Estimated by a model fitted to DFT

Task: estimate the ML-estimated r²SCAN+rVV10 result for γ′-Cu3Al(021) on a bcc K(110) substrate.
Answer: work per unit area to separate the interface into two free surfaces 1.13 J/m2

Task: estimate the ML-estimated r²SCAN+rVV10 result for cubic LaCd(100) on an orthorhombic Y4C5(110) substrate.
Answer: work per unit area to separate the interface into two free surfaces 1.82 J/m2

Q: What does ML-estimated r²SCAN+rVV10 give for Pb(001) on Ti-ended Ti2AlN(0001) (211 MAX structure) (remark: this method has passed no lab check, and failed one on pairs that react)?
A: The reversible work per unit area to separate the interface into two free surfaces is 2.64 J/m2.

Task: estimate the ML-estimated r²SCAN+rVV10 result for η′-Cu6Sn5(001) on an α-CdP2(100) substrate (remark: this method failed a lab check: work of separation).
Answer: work per unit area to separate the interface into two free surfaces 1.15 J/m2

Q: What does ML-estimated r²SCAN+rVV10 give for hexagonal Pt2Si3(0001) on a cubic Cu3Au(111) substrate?
A: The work per unit area to separate the interface into two free surfaces is 2.47 J/m2.

Task: estimate the ML-estimated r²SCAN+rVV10 result for B2 TiTc(100) on a TiSi2(010) (Cmcm) substrate.
Answer: work per unit area to separate the interface into two free surfaces 5.22 J/m2

Task: estimate the ML-estimated r²SCAN+rVV10 result for Fm-3m LaS(100) on I4/mcm Mo2B(101).
Answer: work per unit area to separate the interface into two free surfaces 2.14 J/m2

Task: estimate the ML-estimated r²SCAN+rVV10 result for orthorhombic SiS2(100) on a monoclinic Y2Si2O7(110) substrate.
Answer: work per unit area to separate the interface into two free surfaces 0.22 J/m2

Task: estimate the ML-estimated r²SCAN+rVV10 result for body-centered tetragonal In(101) on a tetragonal ZnGa2Te4(100) substrate (remark: this method failed a lab check: work of separation).
Answer: work per unit area to separate the interface into two free surfaces 0.62 J/m2

Task: estimate the ML-estimated r²SCAN+rVV10 result for rhombohedral NaScO2(10-14) on a trigonal ZrS2(0001) substrate.
Answer: work per unit area to separate the interface into two free surfaces 0.43 J/m2

Q: What does ML-estimated r²SCAN+rVV10 give for ZrSi2-type HfGe2(021) on a cubic HoTl(110) substrate?
A: The work per unit area to separate the interface into two free surfaces is 2.01 J/m2.

Q: What does ML-estimated r²SCAN+rVV10 give for P4/mmm TaRu(110) on P-3m1 ZrSe2(0001) (remark: this method failed a lab check: work of separation)?
A: The work per unit area to separate the interface into two free surfaces is 1.6 J/m2.